Estimates, from a fitted model

For each compound: ML-estimated enthalpy of formation [eV/atom]; ML-estimated coefficient of thermal conductivity [W/(m K)]; ML-estimated bulk modulus [gigapascals]; ML-estimated Debye characteristic temperature [K]; ML-estimated volume per atom [Å^3]
BeFO₄ -1.17, 3.6, 14.2, 340, 11.9
EuOF -3.81, 4.6, 132, 358, 13.8
BPt₃ -0.19, 32, 264, 236, 13.2
tetragonal AgCuSe₂ (#122) -0.15, 1.0, 56, 178, 22
RbZnBr₃ -1.55, 0.53, 13.5, 132, 33
ScNi₃ -0.43, 27, 150, 415, 12.8
TbOF -4.21, 5.0, 140, 405, 13.5
tetragonal HoTeF (#129) -2.83, 2.7, 60, 237, 22